Estimated by a model fitted to DFT

Within estimated HSE06, the Sc_C-H_i pair in diamond (C) is found to have a binding energy (attraction positive) for Sc_C(-1) + H_i(-1) → Sc_C–H_i(-2) of -0.76 eV. The first-neighbour pair formed by Al at a site normally held by Zr and the N interstitial in HfZrO4 (Pc) (an ordered alloy) was studied in ML-predicted HSE06 (remark: shallow levels aren't counted), where its +2/+1 level relative to the VBM equals 1.69 eV. Within ML-predicted r2SCAN, Ga migration by the interstitial mechanism in AlN (P63mc) (wurtzite, charge -1) is found to have a migration barrier of 1.31 eV. The Sc_Hf-N_i complex in monoclinic HfO2 (P21/c) was studied in ML-estimated HSE06, where its binding energy of the pair in charge state -2 equals -0.09 eV.